Cs3SrCd2F9 [P-3m1] was studied in ML-r2SCAN, where its ΔH$_{f}$ equals -3.06 eV atom⁻¹.
amorphous Hf$_{0.42}$Zr$_{0.32}$Al$_{0.26}$O$_{1.45}$N$_{0.28}$ was studied in ML-r2SCAN+rVV10 (remark: a learned potential made the glass), where its Young's modulus of elasticity equals 153 GPa.
A Cr substitutional on Cd (Cr$_{\mathrm{Cd}}$) in Cu$_{2}$CdGeS$_{4}$ [Pmn2$_{1}$] (at the defect's most favorable μ limit) was studied in ML-r2SCAN with HSE06 band edges (remark: further charges may be stable), where its defect formation energy at mid-gap equals 1.05 eV.
Within ML-r2SCAN, the As_Zn + Zn_As antisite pair in yttrium scandium zinc arsenide YScZnAs [F$\bar{4}$3m] (charge: 0) is found to have a formation energy of a close antisite pair of 0.96 eV.
Within ML-r2SCAN+rVV10 with HSE06 band edges, the Ti$_{2}$AlN (0001) [P6$_{3}$/mmc]/Cu$_{2}$ZnGeTe$_{4}$ (001) [I$\bar{4}$] interface (remark: this method failed a lab check) is found to have an n-type barrier height of 0.11 eV.
a SrCl$_{2}$ (110) [Fm$\bar{3}$m]/Si (100) [Fd$\bar{3}$m] heterostructure, fit 3 was studied in ML-r2SCAN+rVV10 with HSE06 band edges, where its valence band step from the substrate to the film equals -3.82 eV.
Within ML-r2SCAN+rVV10, the (20-21) surface of Mg(OH)Br [P63mc] is found to have an IP of 6.52 eV.
Within ML-r2SCAN+rVV10, Sn$_{4}$Se$_{4}$Br [I4/m] is found to have a plasma frequency ω$_{p}$ of 2.91 eV.
Within ML-HSE06, the (0001) surface of Li4Mn3O8 [R-3m] (from the bulk band edges) is found to have an IP of 5.64 eV.
Within ML-r2SCAN, the tantalum beryllium nickel arsenide Ta$_{6}$Be$_{2}$NiAs$_{2}$ [Cmmm] is found to have a plasma frequency ω$_{p}$ of 2.93 eV.
Within ML-HSE06, AsO$_{2}$ [I4$_{1}$/a] is found to have a high-frequency relative permittivity of 3.35.
A neutral Tb vacancy (V$_{\mathrm{Tb}}$) in thallium terbium zinc telluride TlTbZnTe$_{3}$ [Cmcm] (Tb-rich limit) was studied in ML-r2SCAN+rVV10, where its E$_{form}$ equals 6.10 eV.
Within ML-r2SCAN+rVV10, a (010) slab of zinc yttrium gallium sulfide ZnYGaS$_{4}$ [P2$_{1}$/m] (from the bulk band edges) is found to have an IP of 6.48 eV.
Within ML-r2SCAN, AgMnSbO4 [Imma] is found to have a plasma frequency ω$_{p}$ of 0.56 eV.
YAlSe2S [Pnma] was studied in ML-r2SCAN, where its directionally averaged lattice thermal conductivity κ$_{l}$ at 300 K for a monoisotopic composition (Peierls–Boltzmann equation, r2SCAN) equals 2.22 W m⁻¹ K⁻¹.
Pt(001) on Ta-ended TaN(10−12) (tungsten carbide structure) was studied in ML-r2SCAN+rVV10 (remark: this method failed a lab check), where its work of separation equals 5.50 J m⁻².